Estimated by a model fitted to DFT

At the surrogate DFT-HSE06 level, Hf incorporated on the W sublattice adjacent to a W vacancy defect (Hf_W–Vac_W) in 2H-tungsten diselenide shows a binding energy (positive if they attract) (Fermi level at the valence band's top) of 1.15 eV.

According to ML-DFT-HSE06, Te on S's site next to a vacancy of S in 2H-WS2 [P63/mmc] has a binding energy (positive if they attract) (Te_S(0) + v_S(-1) → Te_S–v_S(-1)) of 0.32 eV.

According to estimated DFT-HSE06, Fe migration by the interstitial mechanism in Si2N2O [Cmc21] (orthorhombic, charge +1) has a migration barrier of 0.46 eV.

At the ML-predicted DFT-HSE06 level, Cd incorporated on the In sublattice adjacent to Si incorporated on the In sublattice (Cd_In–Si_In) in bixbyite indium oxide [Ia-3] shows a binding energy (positive if they attract) (Cd_In(+1) + Si_In(+1) → Cd_In–Si_In(+2)) of 0.46 eV.

According to ML-predicted DFT-HSE06, the Cr interstitial adjacent to the Ni interstitial (Cr_i–Ni_i) in 4H-silicon carbide (remark: shallow levels aren't counted) has a transition level above valence band (+1/0) of 2.17 eV.

According to ML-estimated DFT-HSE06, a substitutional Se impurity adjacent to a substitutional Se impurity (Se_Ge–Se_Ge) in germanium (Ge) has a binding energy (positive if they attract) (Se_Ge(+2) + Se_Ge(+2) + 2 e⁻ → Se_Ge–Se_Ge(+2)) of 0.35 eV.

At the ML-DFT-HSE06 level, C incorporated on the Al sublattice adjacent to Fe incorporated on the Al sublattice (C_Al–Fe_Al) in corundum (alumina) shows a binding energy (positive if they attract) (Fermi level at the conduction band's bottom) of 0.77 eV.

At the ML-estimated DFT-r2SCAN level, vacancy-mediated Ni diffusion on the Ti sublattice in cubic titanium carbide (TiC) [Fm-3m] (rock-salt) shows a migration barrier of 4.67 eV.

At the ML-DFT-HSE06 level, B incorporated on the Al sublattice adjacent to Sc incorporated on the La sublattice (B_Al–Sc_La) in rhombohedral perovskite lanthanum aluminate shows a binding energy (positive if they attract) (between neutral defects) of 0.1 eV.

According to surrogate DFT-r2SCAN, Y migration by the vacancy mechanism in HfO2 [P21/c] (monoclinic, on Hf's site, paired with a vacancy of Hf, charge -5) has a migration barrier of 2.69 eV.

At the ML-predicted DFT-HSE06 level, Mg migration by the interstitial mechanism in ZnTe [F-43m] (zinc-blende, charge 0) shows a migration barrier of 0.81 eV.

According to surrogate DFT-r2SCAN, vacancy-mediated Ta diffusion on the Y sublattice in rhombohedral yttrium oxyfluoride (YOF) [R-3m] (rhombohedral, 2- charge state) has a migration barrier of 3.28 eV.

According to ML-DFT-HSE06, In incorporated on the Ge sublattice adjacent to Se incorporated on the O sublattice (In_Ge–Se_O) in argutite (germanium dioxide) has a binding energy (positive if they attract) (In_Ge(+1) + Se_O(+4) → In_Ge–Se_O(+5)) of 2.42 eV.

According to ML-estimated DFT-HSE06, Lu on Al's site next to Re on Al's site in wurtzite AlN [P63mc] has a binding energy (positive if they attract) (between neutral defects) of 0.3 eV.

At the surrogate DFT-r2SCAN level, vacancy-mediated Al diffusion on the Si sublattice in orthorhombic titanium disilicide (TiSi2) [Fddd] (C54) shows a migration barrier of 1.06 eV.

According to estimated DFT-r2SCAN, Ge migration by the vacancy mechanism in ZrN [Fm-3m] (rock-salt, on Zr's site, paired with a vacancy of Zr) has a migration barrier of 3.13 eV.

According to ML-predicted DFT-r2SCAN, diffusion of interstitial S in tetragonal tin monoxide (SnO) [P4/nmm] (tetragonal, 2+ charge state) has a migration barrier of 1.11 eV.

According to ML-predicted DFT-HSE06, diffusion of interstitial Bi in trigonal lanthanum oxide (La2O3) [P-3m1] (hexagonal, 5+ charge state) has a migration barrier of 1.71 eV.

According to surrogate DFT-HSE06, Ag on Si's site next to interstitial F in diamond cubic Si [Fd-3m] has a binding energy (positive if they attract) (Ag_Si(0) + F_i(+1) → Ag_Si–F_i(+1)) of 0.76 eV.

At the estimated DFT-HSE06 level, As incorporated on the Zn sublattice adjacent to Sn incorporated on the Ga sublattice (As_Zn–Sn_Ga) in monoclinic IGZO (InGaZnO4) [P2/m] (long-range-ordered alloy) (remark: shallow levels aren't counted) shows a transition level above valence band (+4/+3) of 1.36 eV.

At the estimated DFT-HSE06 level, Al incorporated on the Ga sublattice adjacent to N incorporated on the As sublattice (Al_Ga–N_As) in gallium arsenide (GaAs) shows a binding energy (positive if they attract) (Fermi level at mid-gap) of 0.27 eV.

According to ML-DFT-HSE06, Au migration by the interstitial mechanism in InP [F-43m] (zinc-blende, charge -1) has a migration barrier of 0.87 eV.

At the estimated DFT-r2SCAN level, vacancy-mediated La diffusion on the Mg sublattice in magnesium oxide (MgO) (1- charge state) shows a migration barrier of 3.01 eV.

According to surrogate DFT-HSE06, F on O's site next to interstitial Ni in β-Ga2O3 [C2/m] (remark: shallow levels aren't counted) has a transition level above valence band (+2/+1) of 2.71 eV.